Estimates, from a fitted model

Columns: ML-estimated fundamental band gap [eV]; ML-estimated static dielectric constant; ML-estimated volume per atom [Å³]
Hg1 In2 S2 Se2 (R-3m, #166) 1.45, 16, 25
AgBaI0.95Cl0.05O 2.90, 11, 27
NaFe0.7Ti1.3O4 2.00, 20, 11.6
Ba1.88Ca0.12ZnWO6 3.68, 26, 13.4
Cs2AgHg2TeI9 1.81, 11, 42
Ba0.7Pb0.3F2 6.10, 13, 18.5
Sc0.06In0.94HO2 3.93, 15, 10.1
Sr2Co0.56Ta0.44O4 1.92, 15, 13.8
Gd2 Mn1 Te6 Zn1 0.56, 20, 29
Cl2 O3 3.66, 4.8, 17.4
Cu4Ge7S16 1.73, 11, 21
Li4 Ru1 S10 Sn2 Sr2 1.61, 11, 22
Al0.369Ga0.041In0.03Au0.56N 1.48, 15, 12.6
Nd3Mo(ClO2)3 3.13, 17, 15.7
Ag0.0127Cu0.6223In0.62Ge0.375S2 1.95, 11, 21
Cl19 In4 Na9 Se1 3.50, 7.1, 26